Read every value below as a machine-learned estimate of what the stated method would give, not as a calculation or measurement. Some random noise has been added.

The table lists the estimated r²SCAN relaxed separation energy per unit area for an overlayer of Ba(110) on LaB6(111) with 3/4 ML of F at the buried interface (remark: not checked against measurements) as about 1.18 J/m².
Property: relaxed work of separation (impurity left on the energetically preferred surface); system: Fe(110)/Al-terminated LiAlO2(101) with S at an areal density of 4.8 nm^-2 between film and substrate (remark: not checked against measurements); estimated r²SCAN value: 0.4 J/m².
We report the estimated r2SCAN+rVV10 relaxed film-substrate work of separation for the V(110)-on-Ti5Si3(10-10) interface carrying 5.3e14 atoms/cm² of F (remark: this method has passed no lab check, and failed one on pairs that react) as about 2.8 J/m².
The estimated r²SCAN prediction for the relaxed work of separation (cost per unit area of detaching the film, with the impurity on the more favourable face) of B-terminated ZrB2(0001) covered first with 8.4e14 F atoms per square centimetre and then with RuAl(110) (remark: not checked against measurements) is 0.4 J/m².
Using estimated r²SCAN, we find that the relaxed separation energy per unit area for a layer of Tl(0001) on a substrate of Al-terminated AlB2(0001) with Mn at 11.5 atoms per nm² sandwiched between them (remark: not checked against measurements) is about 1.9 J/m².
Applied to LaAlO3(10-10) coated with NiAl(110), with Al at 14.3 atoms per nm² at the boundary (remark: not checked against measurements), estimated r²SCAN gives the relaxed work of adhesion as 0.88 J/m².
Applied to Os(0001)/PtCoO2(01-12) with S at a dose of 4.3e14 cm^-2 between film and substrate (remark: not checked against measurements), estimated r²SCAN gives the relaxed work of separation (impurity left on the energetically preferred surface) as about 0.3 J/m².
In this work, the relaxed work of separation for a film of Au(001) on CoSi(110) with 1.2e15 atoms/cm² of Mn at the interface (remark: not checked against measurements) at the estimated r²SCAN level is about 3.17 J/m².
For the work of separation after relaxation of Pb(001) deposited over 11.9 atoms of B per square nanometre on rock salt-structured TaN(110) (remark: this method has passed no lab check, and failed one on pairs that react), estimated r2SCAN+rVV10 yields about 1.3 J/m².
As for the interface between Ag(111) and rutile-structured GeO2(101) containing 10.8 atoms of S per square nanometre (remark: not checked against measurements), the separation energy per unit area (after relaxation, impurity kept on the side that minimizes the energy) with estimated r²SCAN comes out at about 0.1 J/m².
The value we adopt for the estimated r2SCAN+rVV10 work of separation (relaxed, with the impurity staying on whichever surface gives the lower energy) of an interface holding Cl at a coverage of 0.36 ML between Pd(001) and Pd-terminated PdCoO2(0001) (remark: this method has passed no lab check, and failed one on pairs that react) is 1.1 J/m².
As for ThO2(110) covered first with S at 8.3 atoms per nm² and then with TiN(001) (remark: not checked against measurements), the film-substrate work of separation (including relaxation, with the impurity remaining on the surface where it is more stable) with estimated r²SCAN comes out at about 0.2 J/m².
The table lists the estimated r²SCAN relaxed separation work (lower of the values for leaving the impurity on the film or on the substrate) for the Pt3Sn(111)/quartz-structured SiO2(0001) interface after the addition of 1/3 ML of C (remark: not checked against measurements) as 0.12 J/m².
Density functional theory with estimated r2SCAN+rVV10 puts the work of separation after relaxation for the Sn(100)/4H-structured SiC(11-20) boundary decorated with S at a dose of 1.0e15 cm^-2 (remark: this method failed its lab check) at 0.3 J/m².
Modelling Ta(110) on LiYF4(101) with N impurities at 1.2e15 cm⁻² trapped beneath the film (remark: not checked against measurements) with estimated r²SCAN, one finds that the relaxed work of separation (impurity left on the energetically preferred surface) is about 0.6 J/m².
The value we adopt for the estimated r2SCAN+rVV10 relaxed work of separation of Cu(001)/ZnO(10-10) with H impurities at 9.0e14 cm⁻² between film and substrate (remark: this method failed a lab check: a work of adhesion's change between two substrates) is 1.4 J/m².
If you need the work of separation (relaxed separated slabs minus the joined interface, per unit area, with the impurity on its preferred side) for an overlayer of Os(0001) on WO3(001) with 8.3e14 C atoms per square centimetre at the buried interface (remark: this method failed a lab check: a work of adhesion's change between two substrates), estimated r2SCAN+rVV10 gives 0.8 J/m².
Within the estimated r²SCAN approximation, the film-substrate work of separation (including relaxation, with the impurity remaining on the surface where it is more stable) for Ir(111)/ZnO(10-10) with 8.0e14 atoms/cm² of Cl between film and substrate (remark: not checked against measurements) takes the value about 0.16 J/m².
